# Values estimated by a neural network for materials that may not exist (not first-principles results)

tetragonal Ge1 O8 Ti2 Zr1 (I-42m, tetragonal) | ML-PBE0 | static dielectric constant 34
a-Zr0.6Sc0.4O1.8/GaN stack | ML-r²SCAN with hybrid band edges (remark: a learned potential made the glass; this method failed a lab check) | conduction-band offset ΔEc (insulator relative to the semiconductor) 1.5 eV
triclinic Ga3 La2 Ru2 (P-1, triclinic) | ML-r²SCAN | bulk elastic modulus 91 GPa
monoclinic Ga2 Sc2 Si1 (C2/m, monoclinic) | ML-r²SCAN | plasma frequency ωp 3.1 eV
Hf(0001) on LiF(001) (rock salt structure) | ML-r²SCAN+rVV10 with HSE06 band edges | electron injection barrier 4.9 eV
orthorhombic In1 Sc1 V1 (Imma, orthorhombic) | ML-r²SCAN | plasma frequency ωp 2.1 eV
orthorhombic As3 Mg1 Zr4 (Pmm2, orthorhombic) | ML-r²SCAN | intrinsic resistivity at 300 K 58 μΩ·cm
monoclinic Cu2 Mn2 Na1 O12 V3 (C2/c, monoclinic) | ML-r²SCAN | bulk elastic modulus 102 GPa
orthorhombic Ba2 Li4 P4 Sr1(114) (Immm, orthorhombic), from the bulk band edges | ML-HSE06 | E_vac − E_VBM 3.3 eV
monoclinic Li1 O2 Sn1(111) (P21/c, monoclinic) | ML-r²SCAN+U+rVV10 | E_vac − E_VBM 5.3 eV
orthorhombic Mn2 Ni1 P15 Si12 (Pmc21, orthorhombic) | ML-r²SCAN | average LTC at 300 K excluding isotope scattering, from r2SCAN Boltzmann transport calculations 14 W/(m·K)
monoclinic Co1 P1 Sb1(010) (P21/c, monoclinic), from the bulk band edges | ML-r²SCAN | E_vac − E_VBM 5.1 eV
orthorhombic Al4 As9 Ga2 In3 (Imm2, orthorhombic) | ML-r²SCANh | E_form -0.5 eV atom⁻¹
KSbS2 (C2/c), (110) surface, from the bulk band edges | ML-HSE06 | E_vac − E_VBM 4.1 eV
Si5Ag10Hg5Te8S12 (Cc), (20-1) surface | ML-r²SCAN+rVV10 | specific surface energy 0.4 J m-2
Zr3Nb2Co3Si8 (R3), neutral Co vacancy, Co-rich | ML-r²SCAN | E_f 1.6 eV